Approximate values: calculated results with some random noise added.

Approximate DFT-HSE06 predicts the pair binding energy (isolated defects minus complex) for Fermi energy at mid-gap for C on N's site next to a vacancy of B in h-BN (P63/mmc) (remark: C_N–v_B can rearrange into a lower defect; v_B can rearrange into a lower defect) to be 1.2 eV.
In this work, the pair binding energy (isolated defects minus complex) for N_O^{-} + Y_Zr^{-} ⇌ (N_O-Y_Zr)^{2-} for N on O's site next to Y on Zr's site in ZrSiO4 (I41/amd) at the approximate DFT-HSE06 level is -0.48 eV.
For O replacing N neighboring a N vacancy defect (O_N–v_N) in β-trisilicon tetranitride (remark: the host may rearrange around O_N(0)), approximate PBE0 gives the pair binding energy (isolated defects minus complex) for O_N^{0} + v_N^{-} ⇌ (O_N-v_N)^{-} as 1.84 eV.
The approximate DFT-r2SCAN data give the pair binding energy (isolated defects minus complex) for v_C^{0} + v_C^{+} ⇌ (v_C-v_C)^{+} for a C vacancy defect neighboring a C vacancy defect (v_C–v_C) in beta-carborundum as about 1.5 eV.
Note on N replacing O neighboring an O vacancy defect (N_O–v_O) in cassiterite (tin(IV) oxide) (remark: N_O–v_O(+6) may not be converged; the host may rearrange around N_O–v_O(+6); N_O(+4) may not be converged; the host may rearrange around N_O(+4)): pair binding energy (isolated defects minus complex) for N_O^{4+} + v_O^{2+} ⇌ (N_O-v_O)^{6+} with approximate PBE0 is about -1.84 eV.
Approximate DFT-HSE06 predicts the pair binding energy (isolated defects minus complex) for Al_Si^{-} + Li_i^{+} ⇌ (Al_Si-Li_i)^{0} for Al replacing Si neighboring an interstitial Li atom (Al_Si–Li_i) in α-quartz silicon(IV) oxide to be 1.33 eV.
For C replacing N neighboring Zr replacing Al (C_N–Zr_Al) in wurtzite aluminium nitride (remark: C_N–Zr_Al(+4) may not be converged), the pair binding energy (isolated defects minus complex) for C_N^{3+} + Zr_Al^{+} ⇌ (C_N-Zr_Al)^{4+} at the approximate PBE0 level of theory is about -0.5 eV.
Based on approximate DFT-r2SCAN, the pair binding energy (isolated defects minus complex) for Li_Zn^{-} + v_Zn^{2-} ⇌ (Li_Zn-v_Zn)^{3-} for Li replacing Zn neighboring a Zn vacancy defect (Li_Zn–v_Zn) in indium gallium zinc oxide (InGaZnO4) (P2/m, ordered alloy) is estimated at -1.0 eV.
At the approximate DFT-HSE06 level, the pair binding energy (isolated defects minus complex) for Fermi energy at mid-gap for Al replacing Hf neighboring an O vacancy defect (Al_Hf–v_O) in monoclinic hafnium(IV) oxide (P2_1/c) is about 1.36 eV.
Estimated pair binding energy (isolated defects minus complex) for N_O^{2+} + P_Si^{+} ⇌ (N_O-P_Si)^{3+} for N on O's site next to P on Si's site in ZrSiO4 (I41/amd) (remark: the host may rearrange around N_O–P_Si(+3)) (approximate PBE0): -0.93 eV.
Going by approximate DFT-HSE06, the pair binding energy (isolated defects minus complex) for Fermi energy at mid-gap for B replacing Si neighboring N replacing O (B_Si–N_O) in hafnium(IV) silicate (HfSiO4) (I4_1/amd) should be about -0.7 eV.
